1. Sr2Ni3AgP4 [P-4m2]: ML-r²SCAN shear modulus μ 55 GPa
2. CaZn7Te8O32 [C2]: ML-r²SCAN shear modulus μ 56 GPa
3. NaAcPo2 [R-3m]: ML-r²SCAN shear modulus μ 14 GPa
4. La2PdI2 [R-3m]: ML-r²SCAN+rVV10 shear modulus μ 10 GPa
5. Ti2Mo2Ru [I4/mmm]: ML-r²SCAN shear modulus μ 103 GPa
6. Ir3Pd4H3 [R-3m]: ML-r²SCAN shear modulus μ 80 GPa
7. Hf2ZrIr [P4/mmm]: ML-r²SCAN shear modulus μ 60 GPa
8. Rb3TaO4 [Pnma]: ML-r²SCAN shear modulus μ 11 GPa
9. Al4Pd2InPt [P-6m2]: ML-r²SCAN shear modulus μ 60 GPa
10. BaAgAl2 [R-3m]: ML-r²SCAN shear modulus μ 25 GPa
11. ScZn4Al2 [I4/mmm]: ML-r²SCAN shear modulus μ 48 GPa
12. Ca3Ta3Fe2Co [P4/mmm]: ML-r²SCAN shear modulus μ 33 GPa
13. Mg2TaCu5Se7 [Pnma]: ML-r²SCAN+rVV10 shear modulus μ 20 GPa
14. MgAg7Al4 [P-3m1]: ML-r²SCAN shear modulus μ 32 GPa
15. Ti5Re8Ge3 [Pm-3m]: ML-r²SCAN shear modulus μ 125 GPa
16. Sr2InRhAu15 [F-43m]: ML-r²SCAN shear modulus μ 22 GPa
17. Ba2AgAuO4 [C2/m]: ML-r²SCAN shear modulus μ 29 GPa
18. Cs7NaSi8 [Pa-3]: ML-r²SCAN shear modulus μ 7 GPa
19. Ca4SnS5 [P4/nmm]: ML-r²SCAN+rVV10 shear modulus μ 39 GPa
20. Y2GeAs2 [Cmcm]: ML-r²SCAN+rVV10 shear modulus μ 49 GPa
21. Rb2BiNbO6 [P4mm]: ML-r²SCAN shear modulus μ 79 GPa
22. InAl2TiO6 [P1]: ML-r²SCAN+U shear modulus μ 97 GPa
23. Ba2Y3ScPt2O10 [Cm]: ML-r²SCAN shear modulus μ 62 GPa
24. Cd4SeS3 [I-42m]: ML-r²SCAN+rVV10 shear modulus μ 16 GPa